Estimated by a model fitted to DFT

Within ML-predicted r²SCAN, Ru migration by the interstitial mechanism in CdTe (F-43m) (zinc-blende, charge +2) is found to have a migration barrier of 0.88 eV.

Within ML-estimated r²SCAN, vacancy-mediated beryllium diffusion on the nitrogen sublattice in TiN is found to have a migration barrier of 3.7 eV.

Vacancy-mediated bromine diffusion on the oxygen sublattice in TiO$_{2}$ (P4$_{2}$/mnm, #136) (rutile, charge state +3) was studied in ML-estimated r²SCAN, where its migration barrier equals 1.82 eV.

Within surrogate HSE06, Br migration by the interstitial mechanism in YF3 (Pnma) (orthorhombic, charge +3) is found to have a migration barrier of 1.68 eV.